According to ML-r2SCAN+rVV10, 2L-SnBi2Te4 (remark: this method failed a lab check) has an energy per unit area required to separate the layers of 0.31 J/m².

At the ML-r2SCAN+rVV10 level, 2L-CuSe (remark: this method failed a lab check) shows an energy per unit area required to separate the layers of 0.37 J/m².

According to ML-r2SCAN+rVV10, bilayer CrPSe4 (remark: this method failed a lab check) has an energy per unit area required to separate the layers of 0.27 J/m².

At the ML-r2SCAN+rVV10 level, 2L-HgBi2Se4 (remark: this method failed a lab check) shows an energy per unit area required to separate the layers of 0.37 J/m².

According to ML-r2SCAN+rVV10, bilayer Pt2TlS3 (remark: this method failed a lab check) has an energy per unit area required to separate the layers of 0.49 J/m².

At the ML-r2SCAN+rVV10 level, 2L-SiAs2 (remark: this method failed a lab check) shows an energy per unit area required to separate the layers of 0.29 J/m².

At the ML-r2SCAN+rVV10 level, 2L-MgC4H2O4(H2O)2 (remark: this method failed a lab check) shows an energy per unit area required to separate the layers of 0.57 J/m².

At the ML-r2SCAN+rVV10 level, bilayer HgAs2O4 (remark: this method failed a lab check) shows an energy per unit area required to separate the layers of 0.36 J/m².